ML-r²SCAN gives a neutral vacancy on the W sublattice in WRh₂ [I4₁/amd] (μ_W at the W-rich limit) a formation energy E_f of 2.29 eV.
ML-r2SCAN+rVV10 predicts that Ti₂InCoAu₆S₈ [P-43m] has a hole effective mass m_p* of 1.18 m_0.
ML-r²SCAN predicts that Ag₂PtF₆ [P4₂/mnm] has a hole effective mass m_p* of 5.4 m_0.
ML-HSE06 with spin–orbit coupling predicts that In0.8125Al0.1875As/GaP0.5625Sb0.4375 on Ge(110) (remark: this method failed a lab check) has a valence band offset E_v(In₀.₈₁₂₅Al₀.₁₈₇₅As) − E_v(GaP₀.₅₆₂₅Sb₀.₄₃₇₅) of -0.05 eV.
ML-r²SCAN predicts that Ti₂₃Te₁₃As₈ [Cmcm] has a free-carrier plasma frequency of 1.45 eV.
ML-r²SCAN predicts that CuAgZn [I4mm] has a ΔE_f of -0.01 eV atom⁻¹.
ML-r²SCAN predicts that Al36(CN)N35 [Cm] (at 300 K) has an isotopically pure lattice thermal conductivity of 106 W/m-K.
ML-r2SCAN+rVV10 with HSE06 band edges predicts that the hexagonal ZnO (11-20)/hexagonal CuAlO₂ (10-10) heterojunction has a valence band offset E_v(ZnO) − E_v(CuAlO₂) of -1.18 eV.
ML-r2SCAN+rVV10 predicts that cubic ScS (100) deposited on hexagonal Ti (10-10) (remark: this method failed a lab check) has an ideal work of separation (W_sep) of 2.33 J/m².
ML-r2SCAN+U predicts that Cs₂CdTiO₄ [P2₁/m] has a ΔE_f of -2.27 eV atom⁻¹.
ML-r²SCAN gives TaPtAl [F-43m] a low-frequency dielectric constant of 24.6.
ML-r²SCAN predicts that largely disordered SrCa on amorphous ZrO₂ (remark: a learned potential made the glass; this method failed a lab check) has an effective work function of 3.45 eV.